Machine-learning estimates, not calculations

Task: estimate the ML-predicted r²SCAN+rVV10 result for WSi$_{2}$(110)/TaS$_{2}$(0001).
Answer: ideal work of separation (W$_{sep}$) 1.41 J/m^2

Q: What does ML-predicted r²SCAN+rVV10 give for PaAs$_{2}$(001)/Te$_{2}$SO$_{7}$(010) (remark: this method failed a lab check: work of separation)?
A: The ideal work of separation (W$_{sep}$) is 0.65 J/m^2.

Task: estimate the ML-predicted r²SCAN+rVV10 result for Pbcn Mo2C(101) on P63/mmc Tm(0001).
Answer: ideal work of separation (W$_{sep}$) 4.06 J/m^2

Task: estimate the ML-predicted r²SCAN+rVV10 result for YIr$_{2}$(111)/Al(111).
Answer: ideal work of separation (W$_{sep}$) 3.81 J/m^2

Task: estimate the ML-predicted r²SCAN+rVV10 result for YB$_{2}$(10$\bar{1}$0)/SrHg(110).
Answer: ideal work of separation (W$_{sep}$) 2.56 J/m^2

Task: estimate the ML-predicted r²SCAN+rVV10 result for TaSi$_{2}$(10$\bar{1}$0)/KH(110) (remark: this method failed a lab check: work of separation).
Answer: ideal work of separation (W$_{sep}$) 1.29 J/m^2

Task: estimate the ML-predicted r²SCAN+rVV10 result for Pnma SrNbO3(101) on Pm-3m LaMg(100).
Answer: ideal work of separation (W$_{sep}$) 2.89 J/m^2

Q: What does ML-predicted r²SCAN+rVV10 give for NbN(110) covered by Y(0001) (remark: this method has passed no lab check, and failed one on pairs that react)?
A: The separation work is 3.86 J/m^2.

Q: What does ML-predicted r²SCAN+rVV10 give for TaTe$_{2}$(20$\bar{1}$)/Sb$_{2}$Te$_{3}$(0001) (remark: this method failed a lab check: work of separation)?
A: The ideal work of separation (W$_{sep}$) is 0.29 J/m^2.

Task: estimate the ML-predicted r²SCAN+rVV10 result for Ru(10$\bar{1}$1)/TaB$_{2}$(10$\bar{1}$1).
Answer: ideal work of separation (W$_{sep}$) 4.62 J/m^2

Task: estimate the ML-predicted r²SCAN+rVV10 result for BaMoO$_{3}$(111)/hexagonal Co(0001).
Answer: ideal work of separation (W$_{sep}$) 3.15 J/m^2

Q: What does ML-predicted r²SCAN+rVV10 give for Fm-3m VN(100) on P63mc KSnAs(10-10) (remark: this method failed a lab check: work of separation)?
A: The ideal work of separation (W$_{sep}$) is 0.79 J/m^2.